Machine-learning estimates, not calculations

One Be atom in an interstitial position with W on the La sublattice as its nearest neighbour in A-La2O3 was studied in surrogate HSE06 (remark: shallow levels aren't counted), where its 0/-1 thermodynamic level below the CBM equals 0.98 eV.
Within ML-HSE06, the F_O-Zn_Si pair in alpha-quartz SiO2 (P3221) (remark: shallow levels aren't counted) is found to have a transition level below conduction band (+1/0) of 7.16 eV.